Estimates, from a fitted model

Each compound, then its ML-estimated indentation hardness [GPa]
Li0.01Na0.99: 0.071
Mg2.99Y0.01Sb1.6Bi0.4: 0.62
MgSe2: 3.16
Dy2SN2: 8.9
NbGe3: 6.5
Ti0.44Zr0.56B2: 23.3
K2LiGe3: 1.73